# Values estimated by a neural network (not calculations)

ML-r²SCAN run on c-BN(110) covered by Hf5Si3 finished: interface energy = 3.2 J/m²
ML-r2SCAN with HSE06 band edges run on Li2PbBr4 [Cmmm], Se on Br's site, in the growth that favours it most (remark: further charges may be stable) finished: formation energy with Fermi level in mid gap = 0.4 eV
ML-r²SCAN run on AsCaCrO5 [C2/c] finished: formation energy = -2.3 eV/atom
ML-r²SCAN run on CSi6 [C2/m] finished: bulk modulus = 109 GPa
ML-r2SCAN+rVV10 with HSE06 band edges run on Ru(10-10) (P6_3/mmc) on top of MgSe(100) (Fm-3m) (remark: this method failed a lab check) finished: electron barrier = 0.3 eV
ML-r2SCAN on a learned potential's paths run on Ba3SnO [Pm-3m], Ba migration by the interstitial mechanism, charge: 2, path: the easiest finished: migration barrier = 0.1 eV
ML-r2SCAN+rVV10 run on Co(110) (Fm-3m)/Si(110) (Fd-3m) junction, fit 4 (remark: this method failed a lab check) finished: work of separation = 4.1 J/m²
an ML model of the study of adsorption in HSE06+D4 (starting from r2SCAN+rVV10's structures) run on titanium tantalum sulfide (Ti7TaS8) [Fm-3m], (331) surface finished: adsorption energy of S by HSE06+D4 = -2.6 eV
ML-r2SCAN+rVV10 run on 1L WS2/NiTe2 finished: unrelaxed work of separation = 0.3 J/m²
ML-HSE06 with spin–orbit coupling run on MgSe/GaSb on ZnTe(001) (remark: this method failed a lab check) finished: hole barrier from the first layer into the second = -2.3 eV
ML-r²SCAN run on Zn2AgP2Pt7Au2 [P4/mmm] finished: shear modulus = 50 GPa
ML-r2SCAN with HSE06 band edges run on CaTiN2 [P4/nmm], interstitial N, in the growth that favours it most (remark: further charges may be stable) finished: formation energy with Fermi level in mid gap = 2.6 eV